A fitted model's guesses (not simulated directly)

crystal, symmetry, functional, remark, highest optical phonon frequency at Γ [cm^-1]
Na3CrV2Se6, C2/m, ML-r2SCAN+rVV10, without LO-TO splitting, 279
Sr₂Y₃O₈, P1̄, ML-r2SCAN+U, without LO-TO splitting, 873
CrAsO4, P3121, ML-r2SCANh, without LO-TO splitting, 959
BaY₂Zn₈Cu₇O₁₉, Pna2₁, ML-DFT-r2SCAN, without LO-TO splitting, 657
MgTi₆C₃SeN₃, P3m1, ML-DFT-r2SCAN, without LO-TO splitting, 703
BaGeTe₃, P1̄, ML-r2SCAN+rVV10, without LO-TO splitting, 240
Cs₂BaThSe₄, P2/m, ML-r2SCAN+rVV10, without LO-TO splitting, 181
CaAl₂O₄, P2₁/m, ML-r2SCANh, without LO-TO splitting, 777
Cs₂SrHf₆O₁₅, I4₁/a, ML-DFT-r2SCAN, without LO-TO splitting, 876
RbSmGeS₄, P2₁2₁2₁, ML-r2SCAN+rVV10, without LO-TO splitting, 428
TiMn₃, P4/mmm, ML-DFT-r2SCAN, without LO-TO splitting, 276
MnBeSc₄O₈, F4̄3m, ML-DFT-r2SCAN, without LO-TO splitting, 685